Surrogate-model predictions

P63/mmc Pt2B(0001) on F-43m CdS(110)
functional: surrogate r2SCAN+rVV10
remark: this method failed a lab check: work of separation
work of separation per unit area: 1.59 J m⁻²

cubic LaMg(110)/ε-Ni<sub>3</sub>N(10-11) stack
functional: surrogate r2SCAN+rVV10
work of separation per unit area: 3.47 J m⁻²

tetragonal trinickel phosphide (110)/cubic PdCu<sub>3</sub>(110) stack
functional: surrogate r2SCAN+rVV10
work of separation per unit area: 2.87 J m⁻²

rhombohedral bismuth(0001)/cubic silicon(100) stack
functional: surrogate r2SCAN+rVV10
remark: this method failed a lab check: work of separation
work of separation per unit area: 0.9 J m⁻²

cubic LaMg(110)/face-centered cubic aluminum(100) stack
functional: surrogate r2SCAN+rVV10
work of separation per unit area: 2.12 J m⁻²

anti-ThCr2Si2-type La<sub>2</sub>BiO<sub>2</sub>(101)/delafossite PtCoO<sub>2</sub>(0001) stack
functional: surrogate r2SCAN+rVV10
work of separation per unit area: 3.27 J m⁻²

iron(110) coating on Mo-terminated trimolybdenum silicide (110) (A15 structure)
functional: surrogate r2SCAN+rVV10
remark: this method has passed no lab check, and failed one on pairs that react
interface separation energy: 5.32 J m⁻²

P63/mcm Sc5Si3(0001) on P63/mcm Hf5Al3N(0001)
functional: surrogate r2SCAN+rVV10
work of separation per unit area: 4.23 J m⁻²

413 MAX phase AlTi<sub>4</sub>N<sub>3</sub>(0001)/CrSi2-type niobium digermanide (10-10) stack
functional: surrogate r2SCAN+rVV10
work of separation per unit area: 3.98 J m⁻²

rock-salt niobium nitride (100)/trigonal hafnium disulfide (0001) stack
functional: surrogate r2SCAN+rVV10
remark: this method failed a lab check: work of separation
work of separation per unit area: 1.22 J m⁻²

cubic cesium auride (100)/cubic cadmium sulfide (100) stack
functional: surrogate r2SCAN+rVV10
work of separation per unit area: 1.38 J m⁻²

Im-3m Fe(110) on I4/mcm CuAl2(110)
functional: surrogate r2SCAN+rVV10
work of separation per unit area: 4.01 J m⁻²

sillenite-type Bi<sub>12</sub>GeO<sub>20</sub>(110)/cubic zirconia(110) stack
functional: surrogate r2SCAN+rVV10
work of separation per unit area: 1.48 J m⁻²

D8m pentatungsten trisilicide (100)/cubic ZrRu(100) stack
functional: surrogate r2SCAN+rVV10
work of separation per unit area: 3.68 J m⁻²

face-centered cubic palladium(100)/orthorhombic calcium chloride (010) stack
functional: surrogate r2SCAN+rVV10
remark: this method failed a lab check: work of separation
work of separation per unit area: 0.77 J m⁻²

cubic Mo<sub>3</sub>Ga(110)/full-Heusler Co<sub>2</sub>FeAl(110) stack
functional: surrogate r2SCAN+rVV10
work of separation per unit area: 4.62 J m⁻²

orthorhombic Cu<sub>3</sub>Sn(001)/tetragonal barium orthostannate (001) stack
functional: surrogate r2SCAN+rVV10
remark: this method failed a lab check: work of separation
work of separation per unit area: 0.9 J m⁻²

CuPd(110) coating on titanium disilicide (010) (C49 structure)
functional: surrogate r2SCAN+rVV10
remark: this method has passed no lab check, and failed one on pairs that react
interface separation energy: 3.7 J m⁻²

FeB-type titanium monoboride (210)/tetragonal titanium diantimonide (101) stack
functional: surrogate r2SCAN+rVV10
work of separation per unit area: 2.58 J m⁻²

Fm-3m Rh(100) on Pnma NiGe(011)
functional: surrogate r2SCAN+rVV10
work of separation per unit area: 3.75 J m⁻²

NaCl-type mercury polonide (110)/orthorhombic Ag<sub>2</sub>GeS<sub>3</sub>(110) stack
functional: surrogate r2SCAN+rVV10
remark: this method failed a lab check: work of separation
work of separation per unit area: 0.71 J m⁻²

cubic ZrIr<sub>3</sub>(111)/tetragonal calcium hydride iodide (001) stack
functional: surrogate r2SCAN+rVV10
remark: this method failed a lab check: work of separation
work of separation per unit area: 0.58 J m⁻²

L12-ordered CuAu<sub>3</sub>(111)/hexagonal molybdenum mononitride (11-20) stack
functional: surrogate r2SCAN+rVV10
work of separation per unit area: 2.61 J m⁻²

hexagonal beryllium(0001)/tetragonal Ti<sub>5</sub>Se<sub>4</sub>(100) stack
functional: surrogate r2SCAN+rVV10
work of separation per unit area: 0.8 J m⁻²

P63/mmc NiAs(10-11) on Pm-3m NiAl(111)
functional: surrogate r2SCAN+rVV10
work of separation per unit area: 3.1 J m⁻²

calcium(111) coating on Re-terminated rhenium diboride (0001) (rhenium diboride structure)
functional: surrogate r2SCAN+rVV10
remark: this method has passed no lab check, and failed one on pairs that react
interface separation energy: 2.42 J m⁻²

I4/mmm TiAl3(001) on Pm-3n V3Ge(100)
functional: surrogate r2SCAN+rVV10
work of separation per unit area: 3.63 J m⁻²

cubic iron monosilicide (110)/tetragonal strontium hydride bromide (001) stack
functional: surrogate r2SCAN+rVV10
work of separation per unit area: 0.3 J m⁻²

β-Ta<sub>2</sub>N(10-10)/B2 thallium chloride (110) stack
functional: surrogate r2SCAN+rVV10
remark: this method failed a lab check: work of separation
work of separation per unit area: 1.45 J m⁻²

tungsten(110) coating on molybdenum dioxide (010) (tugarinovite structure)
functional: surrogate r2SCAN+rVV10
remark: this method has passed no lab check, and failed one on pairs that react
interface separation energy: 3.26 J m⁻²

P63mc ZnS(0001)A [4H polytype] on Fm-3m Mg2Si(111)
functional: surrogate r2SCAN+rVV10
work of separation per unit area: 0.54 J m⁻²

Re(0001) on ScB2(10−11) (aluminium diboride structure)
functional: surrogate r2SCAN+rVV10
remark: this method has passed no lab check, and failed one on pairs that react
interface separation energy: 3.89 J m⁻²